Q: What does ML-r²SCAN give for CuNi20Ir7Pt26 intermetallic (space group P2/c, no. 13)?
A: The E_form is -0.06 eV/atom.

Task: estimate the ML-r2SCAN+rVV10 result for the potassium sodium neptunium chloride KNaNpCl6 (space group Cm, no. 8).
Answer: CBM effective mass 26.5 m₀

Q: What does ML-r²SCAN give for a neutral Ge vacancy in Ni2Ge (space group Pmmn) (Ge-rich)?
A: The formation energy E_f is 1.83 eV.

Task: estimate the ML-r2SCAN+rVV10 result for Si24.3La9.1Al1.8O64.9 glass (remark: a learned potential made the glass).
Answer: volumetric mass density 3.54 g/cc